Machine-learning estimates, not calculations

With estimated HSE06 hybrid DFT, we obtain for a pair made of a La-on-Ca substitution and interstitial Li in fluorite calcium fluoride an E_bind (neutral defects, positive = bound) of 0.95 eV.
Calculations on a pair made of a Cl-on-P substitution and a Na-on-In substitution in zinc-blende indium phosphide with surrogate HSE06 hybrid DFT yield an E_bind (Fermi energy at mid-gap, positive = bound) of 1.95 eV.
Calculations on a pair made of a substitutional B atom and interstitial F in diamond-cubic germanium (Fd-3m) with estimated HSE06 hybrid DFT (remark: shallow levels aren't counted) yield a transition level ε(0/2-) measured from the VBM of 0.58 eV.
With ML-predicted HSE06 hybrid DFT, we obtain for a pair made of a Sb-on-Zn substitution and a Zn interstitial in zincite (zinc oxide) an E_bind ((Sb_{Zn}-Znᵢ)⁴⁺ formed from Sb_{Zn}²⁺ + Znᵢ²⁺, positive = bound) of -1.81 eV.
With ML-HSE06 hybrid DFT, we obtain for a pair made of a Ti-on-Si substitution and interstitial C in beta-silicon nitride an E_bind ((Ti_{Si}-Cᵢ)⁻ formed from Ti_{Si}⁰ + Cᵢ⁻, positive = bound) of 1.23 eV.
Calculations on a pair made of an Al-on-Si substitution and an Y-on-Zr substitution in zircon-type ZrSiO₄ with ML-HSE06 hybrid DFT yield an E_bind (neutral defects, positive = bound) of 0.37 eV.
With estimated HSE06 hybrid DFT, we obtain for a pair made of a Cl-on-N substitution and interstitial Cu in c-boron nitride (remark: shallow levels aren't counted) a transition level ε(+/0) measured from the VBM of 5.38 eV.
Calculations on a pair made of a S-on-O substitution and interstitial F in quartz (silica) (P3₂21) with estimated HSE06 hybrid DFT (remark: shallow levels aren't counted) yield a donor ionization energy (+/0) of 4.98 eV.
Calculations on a pair made of a Sc-on-Si substitution and a Si vacancy in zinc-blende SiGe (modeled as an ordered alloy) with ML-predicted HSE06 hybrid DFT yield an E_bind ((Sc_{Si}-V_{Si})⁺ formed from Sc_{Si}⁻ + V_{Si}⁺ + h⁺, positive = bound) of 0.64 eV.
With surrogate HSE06 hybrid DFT, we obtain for N on O's site next to Re on In's site in bixbyite In2O3 (Ia-3) (remark: shallow levels aren't counted) a transition level ε(2+/+) measured from the VBM of 2.27 eV.
Calculations on a pair made of a C-on-O substitution and a Na-on-Hf substitution in monoclinic hafnia with ML-estimated HSE06 hybrid DFT yield an E_bind ((C_{O}-Na_{Hf})⁵⁻ formed from C_{O}²⁻ + Na_{Hf}³⁻, positive = bound) of -2.05 eV.
With surrogate HSE06 hybrid DFT, we obtain for a pair made of a substitutional Zn atom and interstitial Fe in silicon-I (remark: shallow levels aren't counted) a transition level ε(+/0) measured from the VBM of 0.15 eV.